compound & theory & remark & CBM of GaAs₀.₇₅Sb₀.₂₅ relative to GaAs₀.₉₃₇₅Sb₀.₀₆₂₅ [eV] \\
\hline
junction between GaSb₀.₀₆₂₅As₀.₉₃₇₅ and GaSb₀.₂₅As₀.₇₅ grown on GaAs(001) & ML-HSE06 + spin-orbit coupling & this method failed a lab check & 0.08 \\